Properties predicted by machine learning for materials that may not exist

## Rb6TaNbO16 (space group Cmc21, orthorhombic), (110) facet
ML-DFT (r2SCAN) results
ionization potential: 3.8 eV

## Na2LiNpS4 (space group P2/m), (011) surface
ML-r2SCAN+rVV10 results
ionization potential: 4.9 eV

## CdGeO3 (space group C2/c, monoclinic), (010) facet
ML-DFT (r2SCAN) results
ionization potential: 7.0 eV

## AgGaS2 (space group Fd-3m, cubic), (111) facet
ML-r2SCAN+rVV10 results
ionization potential: 5.5 eV

## LaBi3Te6 (space group C2/m), (100) surface
ML-DFT (r2SCAN) results
ionization potential: 5.4 eV

## MgSnSbP (space group Imm2, orthorhombic), (010) facet
ML-r2SCAN+rVV10 results
ionization potential: 5.0 eV

## Cu3YSiS5 (space group Cc), (010) surface
ML-DFT (r2SCAN) results
ionization potential: 5.1 eV

## K2BaTe2 (space group Ibam, orthorhombic), (011) facet
ML-r2SCAN+rVV10 results
ionization potential: 4.0 eV

## RbBiO2 (space group C2/c, monoclinic), (010) facet
ML-DFT (r2SCAN) results
ionization potential: 3.8 eV

## K2TlGaSn4 (space group Cc, monoclinic), (101) facet
ML-DFT (r2SCAN) results
ionization potential: 3.4 eV

## La2HfSe5 (space group Pnma), (102) surface
ML-r2SCAN+rVV10 results
ionization potential: 5.1 eV

## AcH2RhBr4 (space group P4, tetragonal), (102) facet
ML-DFT (r2SCAN) results
ionization potential: 5.9 eV

## Gd2HfB2O8 (space group P21/c, monoclinic), (10-2) facet
ML-DFT (r2SCAN) results
ionization potential: 6.6 eV

## LaTh2InSe2O5 (space group I4/mcm, tetragonal), (100) facet
ML-DFT (r2SCAN) results
ionization potential: 5.0 eV

## ThGeS4 (space group I41/acd, tetragonal), (112) facet
ML-DFT (r2SCAN) results
ionization potential: 6.2 eV

## HgSiTe3 (space group R-3), (0001) surface
ML-r2SCAN+rVV10 results
ionization potential: 5.3 eV

## NaBa3SiS3 (space group Pbam, orthorhombic), (101) facet
ML-DFT (r2SCAN) results
ionization potential: 2.7 eV

## cubic Ba2YTaO6, (331) facet
ML-r2SCAN+rVV10 results
ionization potential: 4.7 eV

## SrLa3Mn3CrO12 (space group R3, rhombohedral), (10-11) facet
ML-DFT (r2SCAN) results
ionization potential: 3.6 eV

## Al3GaFe4O12 (space group Cmme), (100) surface
ML-DFT (r2SCAN) results
ionization potential: 6.1 eV

## Rh2Nb4O15 (space group C2/c, monoclinic), (11-1) facet
ML-DFT (r2SCAN) results
ionization potential: 7.1 eV

## Rb12Ir3PdO8 (space group Fdd2), (100) surface
ML-DFT (r2SCAN) results
ionization potential: 1.6 eV

## KSnBi (space group C2221), (101) surface
ML-DFT (r2SCAN) results
ionization potential: 3.6 eV

## CaGa4O7 (space group C2/c, monoclinic), (001) facet
ML-DFT (r2SCAN) results
ionization potential: 6.5 eV

## NaHg2O2I (space group P6222), (10-10) surface
ML-DFT (r2SCAN) results
ionization potential: 5.9 eV

## SrBiSbO6 (space group P63/mcm, hexagonal), (11-20) facet
ML-DFT (r2SCAN) results
ionization potential: 7.0 eV

## C17H15BrO (space group C2), (21-1) surface
ML-r2SCAN+rVV10 results
ionization potential: 5.4 eV

## CsAuGeS4 (space group P42/mnm, tetragonal), (110) facet
ML-DFT (r2SCAN) results
ionization potential: 4.9 eV

## YAcW2N6 (space group C2/c, monoclinic), (110) facet
ML-DFT (r2SCAN) results
ionization potential: 5.2 eV

## Rb2EuP4O12 (space group I-4), (211) surface
ML-DFT (r2SCAN) results
ionization potential: 2.8 eV

## MnFeHfN3 (space group Pc, monoclinic), (110) facet
ML-DFT (r2SCAN) results
ionization potential: 3.8 eV

## Cs3Rb3MgPbI6Br6 (space group R-3c, rhombohedral), (21-31) facet
ML-r2SCAN+rVV10 results
ionization potential: 5.7 eV